Estimates, from a fitted model

# ML-estimated photoemission threshold [electron volts]
Li1.82Cu0.18SnS3: 5.77
MgSnP2: 5.72
SrMg2P2: 4.59
Sr5Si3Se12F: 5.73
rhenium tetrafluoride: 7.90
BaSr2Al3As5: 4.14
Rb3Sb2F9: 7.26
P1.3As0.7: 5.08
Zn1.2Sn0.8N2: 5.54
K2BaMnSnSe5: 5.19
cubic CH6NGeI3 (Pm-3m): 5.41
Au2S3: 5.88
Al0.7Ga0.3Sb: 5.10
tellurium dibromide: 6.25
LaAg3S3: 5.52
monoclinic Au1.49Li0.51SnS3 (Cc): 6.32
K1.2Cs1.8Sb2I9: 5.82
europium(III) iodide: 5.97
Al3H20C8Se3Cl13: 7.05
CsLi2Sb: 2.77
hexagonal NdHSe (P-6m2): 5.86
Al0.8In0.2P: 6.18
Ba2NCl: 3.25
KFeSeCl8: 7.62